Task: estimate the ML-r²SCAN+rVV10 with HSE06 band edges result for P63/mmc K3Sb(10-10) on Fm-3m CdO(100).
Answer: valence offset (film less substrate) 1.46 eV